Surrogate-model predictions

Formula & Method & Remark & Result \\
\hline
anti-ThCr2Si2-type La$_{2}$BiO$_{2}$(101)/rhombohedral Bi$_{3}$Se$_{4}$(0001) & ML-estimated r2SCAN+rVV10 & - & work of separation per unit area 0.99 J/m2 \\
TaN(11$\bar{2}$0) (P$\bar{6}$m2)/orthorhombic CsS(011) & ML-estimated r2SCAN+rVV10 & this method failed a lab check: work of separation & work of separation per unit area 1.81 J/m2 \\
TiAl(101)/Li$_{2}$CO$_{3}$(001) (zabuyelite type) interface & ML-estimated r2SCAN+rVV10 & this method failed a lab check: a work of adhesion's change between two substrates & interface separation energy 0.67 J/m2 \\
cubic LaPd$_{3}$(111)/orthorhombic MgB$_{7}$(001) & ML-estimated r2SCAN+rVV10 & this method failed a lab check: work of separation & work of separation per unit area 3 J/m2 \\
hexagonal Zn(0001)/orthorhombic IrGe(011) & ML-estimated r2SCAN+rVV10 & - & work of separation per unit area 1.91 J/m2 \\
Fm-3m Al(110) on P6422 TaSi2(10-10) & ML-estimated r2SCAN+rVV10 & - & work of separation per unit area 3.43 J/m2 \\
tetragonal BaSrTi$_{2}$O$_{6}$(100) [perovskite (110)]/cubic YNiBi(110) & ML-estimated r2SCAN+rVV10 & - & work of separation per unit area 1.63 J/m2 \\
Os(0001)/Nb-terminated NbB$_{2}$(0001) (aluminium diboride type) interface & ML-estimated r2SCAN+rVV10 & this method has passed no lab check, and failed one on pairs that react & interface separation energy 6.17 J/m2 \\
monoclinic Sc$_{2}$Si$_{2}$O$_{7}$(110)/rhombohedral YOF(01$\bar{1}$2) & ML-estimated r2SCAN+rVV10 & - & work of separation per unit area 1.37 J/m2 \\
cubic HfRu(110)/cubic TiCoSb(110) & ML-estimated r2SCAN+rVV10 & this method failed a lab check: work of separation & work of separation per unit area 3.63 J/m2 \\
TaN(10$\bar{1}$0) (P$\bar{6}$m2)/chalcopyrite CuAlTe$_{2}$(001) & ML-estimated r2SCAN+rVV10 & this method failed a lab check: work of separation & work of separation per unit area 0.38 J/m2 \\
hexagonal ScB$_{2}$(11$\bar{2}$0)/cubic FeSi(100) & ML-estimated r2SCAN+rVV10 & this method failed a lab check: work of separation & work of separation per unit area 3.62 J/m2 \\